Machine-learning estimates, not calculations

CdTe (F-43m), Pt interstitial in charge state 0, zinc-blende / ML-estimated r2SCAN / diffusion barrier: 0.65 eV